Machine-learning estimates, not calculations

Task: estimate the ML-predicted r²SCAN+rVV10 result for Cmcm Ca$_{3}$VN$_{3}$ (010) with a P6$_{3}$/mmc BaAgSb (0001) overlayer.
Answer: ideal work of separation (W$_{sep}$) 0.91 J/m^2

Task: estimate the ML-predicted r²SCAN+rVV10 result for Pm-3m Sr$_{3}$BiN (110) with a P6$_{3}$/mmc AlTi$_{4}$N$_{3}$ (0001) overlayer (remark: this method failed a lab check: work of separation).
Answer: ideal work of separation (W$_{sep}$) 1.29 J/m^2

Task: estimate the ML-predicted r²SCAN+rVV10 result for I41/amd MoB(001) on C2/c SrAl4O7(001) (remark: this method failed a lab check: work of separation).
Answer: ideal work of separation (W$_{sep}$) 1.66 J/m^2

Task: estimate the ML-predicted r²SCAN+rVV10 result for I-42d CuInSe$_{2}$ (101) with an I4$_{1}$/amd Sn (100) overlayer (remark: this method failed a lab check: work of separation).
Answer: ideal work of separation (W$_{sep}$) 0.59 J/m^2

Task: estimate the ML-predicted r²SCAN+rVV10 result for P6$_{3}$/mmc AuSn (10-11) with a C2/m Ni$_{3}$Sn$_{4}$ (20-1) overlayer.
Answer: ideal work of separation (W$_{sep}$) 1.81 J/m^2

Task: estimate the ML-predicted r²SCAN+rVV10 result for P63/mmc Tc(0001) on R-3m LaSb5O12(10-14) (remark: this method failed a lab check: work of separation).
Answer: ideal work of separation (W$_{sep}$) 2.24 J/m^2

Q: What does ML-predicted r²SCAN+rVV10 give for P6$_{3}$/mmc Ti (10-10) with an I4/mmm TaNi$_{2}$ (112) overlayer?
A: The ideal work of separation (W$_{sep}$) is 4.94 J/m^2.

Task: estimate the ML-predicted r²SCAN+rVV10 result for P-3m1 Tm$_{2}$O$_{2}$S (0001) with a Fdd2 Au$_{2}$O$_{3}$ (100) overlayer.
Answer: ideal work of separation (W$_{sep}$) 1.51 J/m^2

Task: estimate the ML-predicted r²SCAN+rVV10 result for P2$_{1}$/m Zn$_{3}$Mo$_{2}$O$_{9}$ (001) with a Pm-3m YZn (110) overlayer (remark: this method failed a lab check: work of separation).
Answer: ideal work of separation (W$_{sep}$) 2.26 J/m^2

Q: What does ML-predicted r²SCAN+rVV10 give for an YScO3(110)/BaNiO3(10-10) stack?
A: The ideal work of separation (W$_{sep}$) is 1.27 J/m^2.

Q: What does ML-predicted r²SCAN+rVV10 give for P-31m SrSb$_{2}$O$_{6}$ (10-11) with a R-3m KTbS$_{2}$ (0001) overlayer?
A: The ideal work of separation (W$_{sep}$) is 0.39 J/m^2.

Task: estimate the ML-predicted r²SCAN+rVV10 result for I4$_{1}$/amd Mo$_{2}$N (001) with a Pnnm CuSe$_{2}$ (010) overlayer.
Answer: ideal work of separation (W$_{sep}$) 2.23 J/m^2